ML-r2SCAN predicts that a neutral Ca vacancy (VCa) in CaFeGeH [P4/nmm, no. 129] has a vacancy-induced Δμ_tot of 0.028 μ_B.